Note: every value here is a machine-learned estimate of the named method's result; none was calculated or measured. Some random noise has been added.

The best-site segregation energy that ML-estimated r2SCAN assigns to N occupying one Si site at the amorphous Nb2O5/Si(001) interface (remark: an idealized interface; a learned potential made the glass) is -2.4 eV.
This section concerns an interstitial Ti atom located at the Si(111)/TaRu boundary (remark: an idealized interface), whose energy of segregation (dopant at the optimal interface site minus dopant in the semiconductor) in ML-estimated r2SCAN is -2.15 eV.
If you need the segregation energy per atom (most stable interface position minus a position inside the semiconductor) for Au at an interstitial site located at the Si(110)/NbH2 (relaxed from COD 9009022) boundary (remark: an idealized interface), ML-estimated r2SCAN gives -2.37 eV.
Next is an interface between ZrNi2Ga and Ge(110) containing one P atom in place of a host Ge atom (remark: an idealized interface), where ML-estimated r2SCAN puts the interface segregation energy (referenced to the dopant inside the semiconductor, negative if the best interface site attracts it) at -1.6 eV.
The interface segregation energy (lowest-energy interface site minus semiconductor bulk site) obtained with ML-estimated r2SCAN for the HfRh/Ge(001) heterointerface hosting a single Si atom replacing Ge (remark: an idealized interface) is -0.1 eV.
The predicted solute segregation energy (energy with the dopant at its preferred interface site less that with it in the semiconductor) for the Be_Si substitutional defect at the amorphous HfO2/Si(001) interface (remark: an idealized interface; a learned potential made the glass), using ML-estimated r2SCAN, is -0.17 eV.
For Cr at an interstitial site at the interface between ScSi (CrB type) and Ge(110) (remark: an idealized interface), the segregation energy (final minus initial energy as the dopant leaves the semiconductor interior for the best interface site) at the ML-estimated r2SCAN level of theory is about -2.41 eV.
System: Ta at an interstitial site at the junction of Sr and SiGe(001) (remark: an idealized interface); functional: ML-estimated r2SCAN; solute segregation energy (energy with the dopant at its preferred interface site less that with it in the semiconductor): about -1.4 eV.
Entry for Bi substituting for Si placed at the PdGe-on-Si(111) interface (remark: an idealized interface): ML-estimated r2SCAN segregation energy (minimum dopant energy over interface sites minus its energy within the semiconductor) = -1.26 eV.
ML-estimated r2SCAN predicts the dopant segregation energy for ScRh3 on Si(110) with the Sn-on-Si substitution at the interface (remark: an idealized interface) to be -1.0 eV.
For a system consisting of O at an interstitial site at an interface site in the Zr5Pb3 (relaxed from COD 1522609)/Si(001) stack (remark: an idealized interface), the ML-estimated r2SCAN segregation energy (final minus initial energy as the dopant leaves the semiconductor interior for the best interface site) is -1.9 eV.
Estimated segregation energy for a single Au interstitial at the Pt (fcc)/SiGe(110) interface (remark: an idealized interface) (ML-estimated r2SCAN): -2.6 eV.
ML-estimated r2SCAN predicts the solute segregation energy (energy with the dopant at its preferred interface site less that with it in the semiconductor) for H at an interstitial site at the interface of NiGe on SiGe(001) (remark: an idealized interface) to be -1.3 eV.
At the ML-estimated r2SCAN level, the solute segregation energy (energy with the dopant at its preferred interface site less that with it in the semiconductor) for Hf2Ga (relaxed from COD 1524524) on SiGe(001) with Ga occupying one Si site at the interface (remark: an idealized interface) is -0.5 eV.
ML-estimated r2SCAN interface segregation energy for an interface between BaSi (relaxed from COD 2311051) and Si(001) containing an extra Al atom between lattice sites (remark: an idealized interface): -2.7 eV.
What does ML-estimated r2SCAN give for the segregation energy per atom (most stable interface position minus a position inside the semiconductor) of an interface between TiGe2 and SiGe(001) containing a single W interstitial (remark: an idealized interface)? -1.6 eV.
